Machine-learning estimates, not calculations

When a Na interstitial defect paired with a Na interstitial defect in Si is calculated with ML-HSE06, the binding energy (positive if they attract) (between neutral defects) is -0.03 eV.

We ran estimated HSE06 on As on O's site next to Y on Cu's site in Cu2O [Pn-3m] and found that its binding energy (positive if they attract) (As_O(-1) + Y_Cu(+1) → As_O–Y_Cu(0)) is 0.88 eV.

When a substitutional Be impurity at the Ti site paired with a substitutional C impurity at the O site in anatase (TiO<sub>2</sub>) is calculated with estimated HSE06, the binding energy (positive if they attract) (Be_Ti(-2) + C_O(+6) → Be_Ti–C_O(+4)) is 3.1 eV.

We ran ML-predicted HSE06 on a substitutional B impurity at the Zn site paired with the Zn self-interstitial in ZnO and found that its binding energy (positive if they attract) (between neutral defects) is 0.89 eV.

We ran estimated HSE06 on a substitutional Nb impurity at the Ga site paired with a missing N atom in GaN and found that its binding energy (positive if they attract) (Nb_Ga(+1) + v_N(+1) → Nb_Ga–v_N(+2)) is 0.04 eV.

When a substitutional Be impurity at the Si site paired with a H interstitial defect in sinoite (Si<sub>2</sub>N<sub>2</sub>O) is calculated with ML-estimated HSE06, the binding energy (positive if they attract) (Fermi level at the valence band's top) is 0.87 eV.

We ran ML-predicted HSE06 on a substitutional W impurity at the Si site paired with a Ni interstitial defect in zircon-type ZrSiO<sub>4</sub> and found that its binding energy (positive if they attract) (W_Si(+1) + Ni_i(+1) → W_Si–Ni_i(+2)) is 0.41 eV.

When K on Ga's site next to K on Ga's site in zinc-blende GaSb [F-43m] is calculated with surrogate HSE06, the binding energy (positive if they attract) (between neutral defects) is 0.37 eV.

When a substitutional Y impurity at the Hf site paired with a Co interstitial defect in monoclinic HfO<sub>2</sub> is calculated with ML-HSE06, the binding energy (positive if they attract) (between neutral defects) is 4.06 eV.

We ran ML-HSE06 on a substitutional Lu impurity at the In site paired with a substitutional W impurity at the In site in InP and found that its binding energy (positive if they attract) (between neutral defects) is 0.09 eV.

We ran ML-estimated HSE06 on a substitutional Ta impurity at the Al site paired with a Cl interstitial defect in AlN and found that its binding energy (positive if they attract) (Ta_Al(0) + Cl_i(-1) → Ta_Al–Cl_i(-1)) is 1.2 eV.

When substitutional In paired with substitutional Te in Ge is calculated with estimated HSE06, the binding energy (positive if they attract) (In_Ge(-1) + Te_Ge(+2) → In_Ge–Te_Ge(+1)) is 0.89 eV.

When a substitutional Ge impurity at the Zr site paired with a substitutional Mn impurity at the Zr site in m-ZrO<sub>2</sub> is calculated with ML-predicted HSE06, the binding energy (positive if they attract) (between neutral defects) is 0.18 eV.

When a substitutional B impurity at the Hf site paired with a Be interstitial defect in HfSiO<sub>4</sub> [I4<sub>1</sub>/amd] is calculated with surrogate HSE06, the binding energy (positive if they attract) (Fermi level at the conduction band's bottom) is 1.57 eV.

When a substitutional Mg impurity at the Ga site paired with a substitutional Mn impurity at the Ga site in β-Ga<sub>2</sub>O<sub>3</sub> is calculated with estimated HSE06, the binding energy (positive if they attract) (Fermi level at the conduction band's bottom) is -0.47 eV.

When a vacancy of N next to interstitial Na in h-BN [P63/mmc] is calculated with ML-predicted HSE06, the binding energy (positive if they attract) (v_N(-1) + Na_i(-1) → v_N–Na_i(-2)) is 2.56 eV.

We ran ML-predicted HSE06 on substitutional Mg paired with a F interstitial defect in C [Fd-3m] and found that its binding energy (positive if they attract) (Mg_C(+1) + F_i(-1) → Mg_C–F_i(0)) is 3.26 eV.

We ran ML-predicted HSE06 on a missing O atom paired with a Co interstitial defect in α-Al<sub>2</sub>O<sub>3</sub> [R-3c] and found that its binding energy (positive if they attract) (v_O(+2) + Co_i(+3) → v_O–Co_i(+5)) is -1.79 eV.

We ran ML-HSE06 on a substitutional N impurity at the Si site paired with an O interstitial defect in zinc-blende Si<sub>0.5</sub>Ge<sub>0.5</sub> [F-43m] (ordered alloy structure) and found that its binding energy (positive if they attract) (N_Si(0) + O_i(0) → N_Si–O_i(0)) is 0.68 eV.

We ran estimated HSE06 on a Cr interstitial defect paired with a H interstitial defect in α-quartz GeO<sub>2</sub> [P3<sub>1</sub>21] and found that its binding energy (positive if they attract) (Cr_i(+2) + H_i(+1) → Cr_i–H_i(+3)) is -1.1 eV.

When Cd on Hf's site next to Re on Zr's site in HfZrO4 [Pc] (an ordered alloy) is calculated with estimated HSE06, the binding energy (positive if they attract) (Cd_Hf(-2) + Re_Zr(+1) → Cd_Hf–Re_Zr(-1)) is 0.51 eV.

We ran estimated HSE06 on a substitutional Bi impurity at the Si site paired with a substitutional Zn impurity at the Si site in 3C-SiC and found that its binding energy (positive if they attract) (Bi_Si(+1) + Zn_Si(0) → Bi_Si–Zn_Si(+1)) is 0.1 eV.

We ran ML-estimated HSE06 on a substitutional P impurity at the Si site paired with a Na interstitial defect in low quartz (SiO<sub>2</sub>) and found that its binding energy (positive if they attract) (P_Si(-1) + Na_i(+1) → P_Si–Na_i(0)) is 1.98 eV.

When a substitutional P impurity at the O site paired with a missing O atom in cubic In<sub>2</sub>O<sub>3</sub> is calculated with estimated HSE06, the binding energy (positive if they attract) (P_O(+5) + v_O(+2) → P_O–v_O(+7)) is -2.29 eV.

When a substitutional Ag impurity at the Zn site paired with a substitutional Si impurity at the Zn site in zinc-blende ZnS [F-43m] is calculated with ML-HSE06, the binding energy (positive if they attract) (Ag_Zn(-1) + Si_Zn(0) → Ag_Zn–Si_Zn(-1)) is 0.32 eV.

We ran estimated HSE06 on a substitutional I impurity at the N site paired with a Na interstitial defect in β-Si<sub>3</sub>N<sub>4</sub> and found that its binding energy (positive if they attract) (I_N(+2) + Na_i(+1) → I_N–Na_i(+3)) is -0.94 eV.

When a substitutional Be impurity at the Ga site paired with a Na interstitial defect in GaAs is calculated with estimated HSE06, the binding energy (positive if they attract) (Fermi level at the conduction band's bottom) is 0.34 eV.

We ran estimated HSE06 on a substitutional Ga impurity at the Sn site paired with a Cr interstitial defect in alpha-SnO and found that its binding energy (positive if they attract) (Fermi level at the conduction band's bottom) is 0.85 eV.

When a substitutional Mg impurity at the Sr site paired with a Cu interstitial defect in tetragonal SrTiO<sub>3</sub> is calculated with surrogate HSE06, the binding energy (positive if they attract) (Mg_Sr(0) + Cu_i(+2) → Mg_Sr–Cu_i(+2)) is 0.47 eV.

We ran ML-HSE06 on a substitutional I impurity at the O site paired with a K interstitial defect in bromellite (BeO) and found that its binding energy (positive if they attract) (I_O(+1) + K_i(+1) → I_O–K_i(+2)) is -0.54 eV.

We ran surrogate HSE06 on a substitutional C impurity at the La site paired with a substitutional Mg impurity at the La site in A-type La<sub>2</sub>O<sub>3</sub> and found that its binding energy (positive if they attract) (C_La(+2) + Mg_La(+1) → C_La–Mg_La(+3)) is 0.8 eV.